Estimated by a model fitted to DFT

When monoclinic CoGe(110) on hexagonal PdTe(101̄0) is calculated with surrogate r2SCAN+rVV10, the work of separation is 1.89 J/m².